Approximate values: calculated results with some random noise added.

[approximate r2SCAN with HSE06 band edges] The electron barrier for 4H-SiC(000-1) with an ErSi overlayer (remark: this method failed its lab check; 4f levels left out) is 2.25 eV.
Approximate HSE06 predicts the shift of the band offsets (In0.5Al0.5As less InP) for Bi in place of As or P at the interface of In0.5Al0.5As on InP(001) (1.43×10¹⁴ per cm²) to be about 0.0 eV.
For reference, the approximate r2SCAN+rVV10 with HSE06 band edges valence offset (film less substrate) for P-3m1 Ba3MgNb2O9(11-20) on P21/m HfS3(001) is about -0.6 eV.
According to approximate HSE06, the segregation energy (from the interior of Ge) for an interstitial F atom at the Si0.5Ge0.5-on-Ge(001) interface (1.55 x 10^14 cm^-2) (remark: the alloy is an ordered stand-in) equals -0.37 eV.
Applied to an oxygen–vacancy defect pair (ON–VGa) in hexagonal GaN, approximate HSE06 gives the transition level below conduction band (-1/-2) as about 1.69 eV.
If approximate HSE06+SOC is used for a HgCdTe (56.25% Hg)/CdSeTe (93.75% Te) heterostructure, (001) orientation, at the in-plane lattice constant of CdTe, the resulting electron barrier from the first layer into the second is 0.59 eV.
Q: What is the approximate r2SCAN+rVV10 with HSE06 band edges hole barrier from the lower sheet into the upper for the 2D heterostructure Mo0.5W0.5Te2/WSSe (remark: this method failed a lab check: barrier for holes)? A: about -0.04 eV.
Approximate r2SCAN+rVV10 with HSE06 band edges | P42/mnm SnO2(100) on P213 FeSi(100) | valence offset (film less substrate) | -2.2 eV
